Output of a DFT surrogate for possibly hypothetical materials (not calculations)

Calculations on a Fm-3m NaF(100)/P63/mmc CaIn2P2(10-10) junction with ML-r2SCAN+rVV10 (remark: this method failed a lab check) yield an ideal work of separation of 0.27 J/m^2.